Output of a DFT surrogate for known or invented materials

Task: estimate the ML-r2SCAN with HSE06 band edges result for an Ag monovacancy (VAg) in monoclinic silver niobium sulfide Ag<sub>7</sub>NbS<sub>6</sub> (space group No. 7) (remark: further charges may be stable).
Answer: (1−/0) charge transition level above the VBM 0.05 eV

Q: What does ML-r2SCAN with HSE06 band edges give for a W-on-Nb substitution (WNb) in monoclinic niobium oxide Nb<sub>2</sub>O<sub>5</sub> (space group No. 15) (remark: further charges may be stable)?
A: The (1−/0) charge transition level above the VBM is 3.91 eV.

Task: estimate the ML-DD-RSH-CAM result for a Bi monovacancy (VBi) in trigonal MgBiSeI<sub>3</sub> (space group No. 156) (remark: further charges may be stable).
Answer: (1−/0) charge transition level above the VBM 0.87 eV

Q: What does ML-HSE06 give for interstitial As in Al4As3P (space group P-43m) (remark: further charges may be stable)?
A: The (1−/0) charge transition level above the VBM is 1.38 eV.

Q: What does ML-r2SCAN with HSE06 band edges give for a Cr-on-Ge substitution (CrGe) in olivine-type Mg<sub>2</sub>GeSe<sub>4</sub> (remark: further charges may be stable)?
A: The (1−/0) charge transition level above the VBM is 1.56 eV.

Task: estimate the ML-r2SCAN+rVV10 with HSE06 band edges result for a Zn-on-Ge substitution (ZnGe) in tetragonal GeS<sub>2</sub> (space group No. 137) (remark: further charges may be stable).
Answer: (1−/0) charge transition level above the VBM 0.78 eV

Q: What does ML-r2SCAN with HSE06 band edges give for a K-on-O substitution (KO) in tetragonal Ta<sub>4</sub>Mg<sub>2</sub>S<sub>3</sub>O<sub>9</sub> (space group No. 81) (remark: further charges may be stable)?
A: The (1−/0) charge transition level above the VBM is 2.08 eV.

Task: estimate the ML-r2SCAN with HSE06 band edges result for a N-on-O substitution (NO) in ferroelectric orthorhombic ZrO<sub>2</sub> (remark: further charges may be stable).
Answer: (1−/0) charge transition level above the VBM 2.17 eV

Q: What does ML-HSE06 give for a K-on-Ba substitution (KBa) in tetragonal BaSiAs<sub>2</sub> (space group No. 122) (remark: further charges may be stable)?
A: The (1−/0) charge transition level above the VBM is 0.00 eV.

Task: estimate the ML-r2SCAN with HSE06 band edges result for K on Ba's site in BaAl2O(BO3)2 (space group R32) (remark: further charges may be stable).
Answer: (1−/0) charge transition level above the VBM 1.50 eV

Task: estimate the ML-HSE06 result for a Mg monovacancy (VMg) in orthoenstatite-type MgGeO<sub>3</sub> (remark: further charges may be stable).
Answer: (1−/0) charge transition level above the VBM 1.46 eV

Task: estimate the ML-r2SCAN+rVV10 with HSE06 band edges result for a Cl-on-Se substitution (ClSe) in monoclinic Si<sub>2</sub>SeS<sub>3</sub> (space group No. 8) (remark: further charges may be stable).
Answer: (1−/0) charge transition level above the VBM 2.57 eV

Task: estimate the ML-HSE06 result for a Cr-on-Sb substitution (CrSb) in cubic Na<sub>3</sub>SbO<sub>3</sub> (space group No. 217) (remark: further charges may be stable).
Answer: (1−/0) charge transition level above the VBM 3.34 eV

Q: What does ML-r2SCAN with HSE06 band edges give for a F-on-O substitution (FO) in orthorhombic YBO<sub>2</sub>Se (space group No. 36) (remark: further charges may be stable)?
A: The (1−/0) charge transition level above the VBM is 2.79 eV.

Task: estimate the ML-HSE06 result for a Li-on-Hg substitution (LiHg) in tetragonal mercury cadmium telluride HgCd<sub>3</sub>Te<sub>4</sub> (space group No. 121) (remark: further charges may be stable).
Answer: (1−/0) charge transition level above the VBM 0.03 eV

Q: What does ML-HSE06 give for a Ta interstitial (Ta<sub>i</sub>) in cubic gold tantalum sulfide Au<sub>3</sub>TaS<sub>4</sub> (space group No. 215) (remark: further charges may be stable)?
A: The (1−/0) charge transition level above the VBM is 1.64 eV.

Task: estimate the ML-r2SCAN result for a Si-on-B substitution (SiB) in cubic BN (remark: further charges may be stable).
Answer: (1−/0) charge transition level above the VBM 5.59 eV

Task: estimate the ML-r2SCAN+rVV10 with HSE06 band edges result for a Pd-on-Cu substitution (PdCu) in monoclinic copper iridium sulfide CuIrS<sub>2</sub> (space group No. 12) (remark: further charges may be stable).
Answer: (1−/0) charge transition level above the VBM 0.83 eV

Task: estimate the ML-r2SCAN with HSE06 band edges result for a Li-on-Sr substitution (LiSr) in monoclinic strontium zinc selenide SrZnSe<sub>2</sub> (space group No. 14) (remark: further charges may be stable).
Answer: (1−/0) charge transition level above the VBM 0.31 eV

Task: estimate the ML-r2SCAN+rVV10 with HSE06 band edges result for a C-on-As substitution (CAs) in orthorhombic Cs<sub>2</sub>SbAs<sub>2</sub> (space group No. 69) (remark: further charges may be stable).
Answer: (1−/0) charge transition level above the VBM 0.62 eV

Q: What does ML-r2SCAN with HSE06 band edges give for C on P's site in MgCdSi2P4 (space group I-4) (remark: further charges may be stable)?
A: The (1−/0) charge transition level above the VBM is 0.28 eV.

Q: What does ML-r2SCAN+rVV10 with HSE06 band edges give for N on Te's site in Ag2ZnGeTe2Se2 (space group C2) (remark: further charges may be stable)?
A: The (1−/0) charge transition level above the VBM is 0.04 eV.

Task: estimate the ML-r2SCAN with HSE06 band edges result for a S monovacancy (VS) in tetragonal GaTlCS<sub>4</sub> (space group No. 82) (remark: further charges may be stable).
Answer: (1−/0) charge transition level above the VBM 2.14 eV

Task: estimate the ML-DD-RSH-CAM result for a B monovacancy (VB) in orthorhombic Na<sub>2</sub>CsBSe<sub>3</sub> (space group No. 59) (remark: further charges may be stable).
Answer: (1−/0) charge transition level above the VBM 2.13 eV

Task: estimate the ML-r2SCAN with HSE06 band edges result for a Mn-on-Ta substitution (MnTa) in monoclinic TaMgLaCaO<sub>6</sub> (space group No. 7) (remark: further charges may be stable).
Answer: (1−/0) charge transition level above the VBM 1.37 eV

Task: estimate the ML-r2SCAN with HSE06 band edges result for a C-on-P substitution (CP) in monoclinic SnBeAsP (space group No. 9) (remark: further charges may be stable).
Answer: (1−/0) charge transition level above the VBM 0.01 eV

Q: What does ML-r2SCAN with HSE06 band edges give for a Ni-on-Li substitution (NiLi) in orthorhombic Al<sub>2</sub>LiO<sub>2</sub>N (space group No. 26) (remark: further charges may be stable)?
A: The (1−/0) charge transition level above the VBM is 4.95 eV.

Q: What does ML-HSE06 give for a Cl-on-Se substitution (ClSe) in tetragonal GeSe<sub>2</sub> (space group No. 122) (remark: further charges may be stable)?
A: The (1−/0) charge transition level above the VBM is 1.41 eV.

Task: estimate the ML-DD-RSH-CAM result for a Te monovacancy (VTe) in tetragonal zinc manganese telluride ZnMnTe<sub>2</sub> (space group No. 115) (remark: further charges may be stable).
Answer: (1−/0) charge transition level above the VBM 2.13 eV

Task: estimate the ML-r2SCAN+rVV10 with HSE06 band edges result for a F-on-S substitution (FS) in monoclinic hafnium sulfide HfS<sub>3</sub> (space group No. 11) (remark: further charges may be stable).
Answer: (1−/0) charge transition level above the VBM 1.75 eV

Task: estimate the ML-r2SCAN with HSE06 band edges result for a S-on-Hg antisite defect (SHg) in tetragonal Hg<sub>2</sub>Ba<sub>3</sub>Sb<sub>2</sub>S<sub>8</sub> (space group No. 115) (remark: further charges may be stable).
Answer: (1−/0) charge transition level above the VBM 1.10 eV

Q: What does ML-r2SCAN+rVV10 with HSE06 band edges give for a H monovacancy (VH) in triclinic SrSb<sub>2</sub>H<sub>12</sub> (space group No. 2) (remark: further charges may be stable)?
A: The (1−/0) charge transition level above the VBM is 2.84 eV.